Surrogate-model predictions.

Within ML-DFT-r2SCAN, Ni2MnGe (I4/mmm) is found to have a resistivity ρ at 300 K of 15.2 micro-ohm cm.

Within ML-DFT-PBEsol, AuGe (Cmcm) is found to have a resistivity ρ at 300 K of 25.8 micro-ohm cm.

SCuSn2 (P4/nmm) was studied in ML-DFT-r2SCAN, where its resistivity ρ at 300 K equals 29.9 micro-ohm cm.

V2AgC (R3m) was studied in ML-DFT-r2SCAN, where its resistivity ρ at 300 K equals 21.0 micro-ohm cm.

Ba2Y3Nb3ZnGe6 (P4/nmm) was studied in ML-DFT-r2SCAN, where its resistivity ρ at 300 K equals 76 micro-ohm cm.

Within ML-DFT-r2SCAN, LuZn (Pm-3m) is found to have a resistivity ρ at 300 K of 20.4 micro-ohm cm.

Within ML-DFT-r2SCAN, Hf5AuBi2 (Pnma) is found to have a resistivity ρ at 300 K of 97 micro-ohm cm.

BaCd2Si2 (I4/mmm) was studied in ML-DFT-r2SCAN, where its resistivity ρ at 300 K equals 26.6 micro-ohm cm.

Within ML-DFT-PBEsol, Zr3Ti2SiB8 (P-6m2) is found to have a resistivity ρ at 300 K of 11.5 micro-ohm cm.

Within ML-DFT-r2SCAN, BaZn2O2 (I4/mmm) is found to have a resistivity ρ at 300 K of 32.4 micro-ohm cm.

Within ML-DFT-r2SCAN, MgIr6As4 (P-6m2) is found to have a resistivity ρ at 300 K of 85 micro-ohm cm.

LaCo2Ga2 (C2/c) was studied in ML-DFT-r2SCAN, where its resistivity ρ at 300 K equals 98 micro-ohm cm.

YThScCo (Amm2) was studied in ML-DFT-r2SCAN, where its resistivity ρ at 300 K equals 111 micro-ohm cm.

Within ML-DFT-r2SCAN, CaRhGe3 (Pm-3n) is found to have a resistivity ρ at 300 K of 44.1 micro-ohm cm.

Within ML-DFT-r2SCAN, Ni4Os2CS2 (P63/mmc) is found to have a resistivity ρ at 300 K of 42.3 micro-ohm cm.

Sc7PS7 (F-43m) was studied in ML-DFT-r2SCAN, where its resistivity ρ at 300 K equals 25.7 micro-ohm cm.